# ML estimates for real and hypothetical materials (not first-principles results)

Formula  Space group  Functional  Remark  Result
Cs₇Rb₂OTe  Cmcm  ML-r2SCAN  -  shear modulus μ 3.60 GPa
melt-quenched amorphous (TiO₂)₀.₅₂(ZrO₂)₀.₃₄(SrO)₀.₁₄  -  ML-r²SCAN+rVV10  a learned potential made the glass  volumetric mass density 4.55 g/cc
Fr₂LiRh₃F₁₂  R-3m  ML-r2SCAN  -  effective hole mass 8.6 m₀
Li₄Pm₂TlSe  R-3m  ML-r2SCAN  -  E_f -0.69 eV atom⁻¹
NaO₂  Immm  ML-r2SCAN  -  effective hole mass 3.8 m₀
Si₂₀H₁₂Cl₂GaN₂  P2/c  ML-r²SCAN+rVV10  -  effective hole mass 1.04 m₀
melt-quenched amorphous As₃₇Sb₁₂Se₅₁ (at.%)  -  ML-r²SCAN+D3  a learned potential made the glass  ΔE_f -0.04 eV atom⁻¹
cubic InP(110) covered by cubic Fe(110), fit 2  -  ML-r²SCAN+rVV10  this method failed a lab check  work per unit area to separate the interface into two free surfaces 2.54 J m⁻²
amorphous SiO2/HfO2 with an oxide layer of 75% Lu and 25% Th  -  ML-r2SCAN  a learned potential made the glass; this method failed a lab check; the HfO2 is largely crystalline  Vth change -0.255 V
La₃Mg₁₂In(3 1 1) surface  Cmmm  ML-r²SCAN+rVV10  -  γ_surf 0.95 J m⁻²
In₀.₀₆₂₅Ga₀.₉₃₇₅N/Al₀.₅Ga₀.₅N interface on Al₀.₁₈₇₅Ga₀.₈₁₂₅N(0001)  -  ML-HSE06 + spin-orbit coupling  this method failed a lab check  E_v(In₀.₀₆₂₅Ga₀.₉₃₇₅N) - E_v(Al₀.₅Ga₀.₅N) 0.45 eV
orthorhombic MgB₇(011)/orthorhombic Zn₂SnO₄(010) [spinel (110)], fit 3  -  ML-r²SCAN+rVV10 with HSE06 band edges  -  E_v(MgB₇) - E_v(Zn₂SnO₄) 1.94 eV